* tetragonal Cd₂TeSe in P4̄m2, Cl on the Te site, Δμ at the growth limit of lowest defect ΔH_f: ML-r²SCAN+rVV10 with HSE06 band edges (remark: further charges may be stable) energy of formation for net charge +1 with the electron chemical potential at the VBM -0.61 eV
* monoclinic Zn₂Sr₂As₃ in C2/m, Bi on the As site, Δμ at the growth limit of lowest defect ΔH_f: ML-r²SCAN with HSE06 band edges (remark: further charges may be stable) energy of formation for net charge +1 with the electron chemical potential at the VBM 0.99 eV